A fitted model's guesses for real and hypothetical materials

[ML-r2SCAN meta-GGA] YZr5TaBe4Rh5 (Cmmm): predicted band gap = 0.0 eV
[ML-r2SCAN meta-GGA] TiZn9SbPd4 (P63/mmc): predicted band gap = 0.0 eV